Estimated by a model fitted to DFT

Ccce AuSn4(010)/R3m MoS2(0001); ML-estimated r2SCAN+rVV10 (remark: this method failed a lab check: work of separation); work of separation: 0.34 J m-2
Pnma PtSi(011)/I4/mmm VNi3(001); ML-estimated r2SCAN+rVV10; work of separation: 3.75 J m-2